Machine-learning estimates, not calculations

At the ML-r2SCAN+rVV10 level, hexagonal VB2(10-11) grown on tetragonal FePt(101) shows a work of separation of 3.5 J/m².